Estimates, from a fitted model

# ML-estimated static relative permittivity
Sn₀.₁₁TePb₀.₈₉ = 434
C2CoMg2O7 (space group P-421m) = 6.9
potassium titanium iron oxide K₀.₈₈Ti₃.₆₃Fe₀.₃₇O₈ (space group I4/m, tetragonal) = 27.0
La0.26Ca0.74MnO3 = 29.5
SrNd4Pb4N2O20 = 18.2
Sr4KSb3O12 = 17.1
NaSbI₄O₁₂ = 10.6
Ba2Gd0.03Sm0.97NbO6 = 44.2